Machine-learning estimates, not calculations

According to ML-HSE06, a nearest-neighbor pair of Si in place of one Zn atom and Br substituting for O in crystalline InGaZnO4, with Ga and Zn ordered in rows has a charge-conserving binding energy for Br_O(+1) + Si_Zn(+2) → Br_O–Si_Zn(+3) of -1.06 eV.
According to ML-estimated HSE06, a complex of Y occupying one Zr site and Ti at a site normally held by Zr at nearest-neighbour separation in Hf0.5Zr0.5O2 in hafnia's polar orthorhombic form, with Hf and Zr in alternate (001) planes (remark: shallow levels aren't counted) has a -2/-3 level, VBM-referenced of 5.32 eV.
At the estimated HSE level, Cd on Al's site next to interstitial vanadium (V, which isn't a vacancy) in wurtzite AlN in P63mc (remark: shallow levels aren't counted) shows a trap depth Ec − Et (+/0) of 2.29 eV.
According to ML-HSE06, Pd at a Si site paired with an extra, interstitial Si atom in silicon has an energy gain upon Pd_Si(0) + Si_i(+2) → Pd_Si–Si_i(+2) of 1.8 eV.
At the estimated HSE06 level, the As_O-N_O pair in monoclinic ZrO2 (remark: shallow levels aren't counted) shows a transition level above valence band (0/-2) of 3.13 eV.
According to ML-HSE06, Mn migration by the interstitial mechanism in BAs in F-43m (zinc-blende, charge +2) has a migration barrier of 1.55 eV.
At the ML-r2SCAN level, interstitially diffusing Au [-1] in Ga2O3 (β-phase) shows a migration enthalpy of 0.81 eV.
At the ML-estimated HSE06 level, a nearest-neighbor pair of interstitial O and a Co interstitial in α-SnO in P4/nmm shows a binding energy (positive if they attract) (Co_i(+1) + O_i(0) + e⁻ → Co_i–O_i(0)) of 1.11 eV.